1. BiLaRuO6 (P42nm): ML-DFT (r2SCAN) (remark: without LO-TO splitting) highest zone-center phonon 681 cm-1
2. Li2RaP2 (I4/mmm): ML-hybrid DFT (HSE06) (remark: without LO-TO splitting) highest zone-center phonon 468 cm-1
3. La3Re5O22 (R-3): ML-r2SCAN0 (remark: without LO-TO splitting) highest zone-center phonon 1060 cm-1
4. ordered Cs0.5Rb0.5EuSb (P31c): ML-r2SCAN+rVV10 (remark: without LO-TO splitting) highest zone-center phonon 134 cm-1